According to ML-r2SCAN, quasi-harmonic to first order, HfGeO4 (I41/amd) has a direction-averaged linear expansion coefficient α$_L$(300 K) computed with the r2SCAN functional of 2.9 ×10⁻⁶ K⁻¹.
At the ML-r2SCAN, quasi-harmonic to first order level, CoGa$_2$Se$_4$ (I$\bar{4}$, tetragonal) shows a direction-averaged linear expansion coefficient α$_L$(300 K) computed with the r2SCAN functional of 8.5 ×10⁻⁶ K⁻¹.
At the ML-r2SCAN level, Ga$_4$C$_3$ (I$\bar{4}$3d, cubic) shows an average linear thermal expansivity at T = 300 K of 7.8 ×10⁻⁶ K⁻¹.
At the ML-r2SCAN+rVV10 level, Mg$_4$ZrAg$_4$Te$_3$Se$_5$ (P$\bar{1}$, triclinic) shows an average linear thermal expansivity at T = 300 K of 12.6 ×10⁻⁶ K⁻¹.